Estimated by a model fitted to DFT

| crystal | method | remark | work of separation [J/m²] |
|---|---|---|---|
| Pm-3m CoGa(110) on Pm-3m ThRh3(100) | ML-predicted r2SCAN+rVV10 | - | 4.07 |
| cubic Ag(110)/tetragonal BaWO₄(112) junction | ML-predicted r2SCAN+rVV10 | this method failed a lab check: work of separation | 0.59 |
| W(110) (Im3̄m)/rhombohedral RbLaSe₂(0001) junction | ML-predicted r2SCAN+rVV10 | this method failed a lab check: work of separation | 0.27 |
| monoclinic ZrSe₃(001)/tetragonal CuAlSe₂(110) junction | ML-predicted r2SCAN+rVV10 | - | 0.39 |
| cubic Pb(111)/hexagonal NiAs(101̄1) junction | ML-predicted r2SCAN+rVV10 | - | 1.73 |
| cubic V₃Si(100)/cubic SrPd₂(111) junction | ML-predicted r2SCAN+rVV10 | - | 2.65 |
| cubic Al(100)/hexagonal MoC(112̄0) junction | ML-predicted r2SCAN+rVV10 | - | 3.64 |
| tetragonal IrO₂(100)/cubic ZrOS(110) junction | ML-predicted r2SCAN+rVV10 | this method failed a lab check: work of separation | 1.97 |
| cubic TmAu(110)/hexagonal YSF(0001) junction | ML-predicted r2SCAN+rVV10 | this method failed a lab check: work of separation | 1.26 |
| R-3c NaNO3(10-11) on P42/nmc ZrO2(100) | ML-predicted r2SCAN+rVV10 | - | 0.74 |
| cubic Nb(110)/orthorhombic Bi₂SiO₅(100) junction | ML-predicted r2SCAN+rVV10 | this method failed a lab check: work of separation | 3.84 |
| film of Rh(111) on TaN-ended ε-Fe2N-structured Ta₂N(101̄1) | ML-predicted r2SCAN+rVV10 | this method has passed no lab check, and failed one on pairs that react | 3.96 |
| tetragonal GeO₂(100)/tetragonal Ba₂PbO₄(110) junction | ML-predicted r2SCAN+rVV10 | - | 1.2 |
| hexagonal C(0001)/hexagonal La(0001) junction | ML-predicted r2SCAN+rVV10 | - | 0.91 |
| SiO₂(110) (I4̄2d)/cubic BaF₂(111) junction | ML-predicted r2SCAN+rVV10 | - | 1.5 |
| hexagonal Os(101̄0)/cubic Mo(100) junction | ML-predicted r2SCAN+rVV10 | - | 5.91 |